Properties predicted by machine learning (not first-principles results):

Compound	Method	Remark	Electron barrier from the first layer into the second [eV]
Al0.1875Ga0.8125As/Ge0.9375Sn0.0625, (110) orientation, at the in-plane lattice constant of Si0.25Ge0.75	ML-HSE06 with spin–orbit coupling	this method failed a lab check	-0.28
MgS0.9375Se0.0625/In0.125Al0.75Ga0.125As0.6875Sb0.3125 on Al0.1875Ga0.8125As(001)	ML-HSE06 with spin–orbit coupling	this method failed a lab check	-0.19
ZnS0.1875Se0.25Te0.5625/In0.3125Al0.6875As0.125Sb0.875, (001) orientation, at the in-plane lattice constant of InP	ML-HSE06 with spin–orbit coupling	this method failed a lab check	0.05
In0.875Ga0.125As/CdSe on InP0.8125Sb0.1875(001)	ML-HSE06 with spin–orbit coupling	this method failed a lab check	0.22
Zn0.6875Cd0.3125Se/In0.5Al0.5As0.5Sb0.5 on GaAs0.25Sb0.75(001)	ML-HSE06 with spin–orbit coupling	this method failed a lab check	0.43
GaAs0.125Sb0.875/Si0.28125Ge0.71875, (110) orientation, at the in-plane lattice constant of Ge	ML-HSE06 with spin–orbit coupling	this method failed a lab check	0.08
In0.8125Ga0.1875As/In0.3125Ga0.6875P, (110) orientation, at the in-plane lattice constant of ZnS0.25Te0.75	ML-HSE06 with spin–orbit coupling	this method failed a lab check	0.40
InAs0.9375P0.0625/In0.25Al0.75As0.25Sb0.75, (110) orientation, at the in-plane lattice constant of GaSb	ML-HSE06 with spin–orbit coupling	this method failed a lab check	1.38
In0.1875Ga0.8125As0.5625P0.4375/AlAs, (001) orientation, at the in-plane lattice constant of InP	ML-HSE06 with spin–orbit coupling	this method failed a lab check	0.29
GaAs/Al0.3125Ga0.6875As0.625P0.375, (001) orientation, at the in-plane lattice constant of GaAs	ML-HSE06 with spin–orbit coupling	this method failed a lab check	0.27
Zn0.4375Mg0.5625S0.0625Se0.9375/InP, (001) orientation, at the in-plane lattice constant of InP	ML-HSE06 with spin–orbit coupling	this method failed a lab check	-0.57
Al0.6875Ga0.3125Sb/In0.9375Ga0.0625As, (001) orientation, at the in-plane lattice constant of In0.75Al0.25As0.1875P0.8125	ML-HSE06 with spin–orbit coupling	this method failed a lab check	-0.94
In0.6875Al0.3125P/In0.625Al0.1875Ga0.1875P, (110) orientation, at the in-plane lattice constant of InP	ML-HSE06 with spin–orbit coupling	this method failed a lab check	-0.15
In0.8125Al0.1875As/In0.75Al0.25As, (001) orientation, at the in-plane lattice constant of InAs	ML-HSE06 with spin–orbit coupling	this method failed a lab check	0.08
InAs0.75P0.25/InAs0.375P0.625 on InP0.5625Sb0.4375(001)	ML-HSE06 with spin–orbit coupling	this method failed a lab check	0.18
ZnTe/Al0.0625Ga0.9375Sb, (001) orientation, at the in-plane lattice constant of GaSb	ML-HSE06 with spin–orbit coupling	this method failed a lab check	-0.59
InSb/Si0.34375Ge0.625Sn0.03125, (001) orientation, at the in-plane lattice constant of GaAs	ML-HSE06 with spin–orbit coupling	this method failed a lab check	0.33
In0.6875Ga0.3125As/Al0.9375Ga0.0625As, (001) orientation, at the in-plane lattice constant of InAs0.75P0.25	ML-HSE06 with spin–orbit coupling	this method failed a lab check	0.79
In0.125Ga0.875P/GaP, (001) orientation, at the in-plane lattice constant of GaP	ML-HSE06 with spin–orbit coupling	this method failed a lab check	0.03
Ge/In0.75Al0.25As0.9375P0.0625 on Al0.875Ga0.125P(001)	ML-HSE06 with spin–orbit coupling	this method failed a lab check	-0.35
In0.6875Ga0.3125As/In0.875Al0.125As, (001) orientation, at the in-plane lattice constant of InP	ML-HSE06 with spin–orbit coupling	this method failed a lab check	0.11
In0.3125Al0.6875As0.6875P0.3125/Al0.75Ga0.25As0.5P0.5, (001) orientation, at the in-plane lattice constant of GaAs	ML-HSE06 with spin–orbit coupling	this method failed a lab check	-0.17
Al0.75Ga0.25N/In0.0625Ga0.9375N, (0001) orientation, at the in-plane lattice constant of In0.3125Ga0.6875N	ML-HSE06 with spin–orbit coupling	this method failed a lab check	-0.92
MgS0.5625Te0.4375/In0.8125Al0.1875P, (110) orientation, at the in-plane lattice constant of In0.125Ga0.875Sb	ML-HSE06 with spin–orbit coupling	this method failed a lab check	-0.97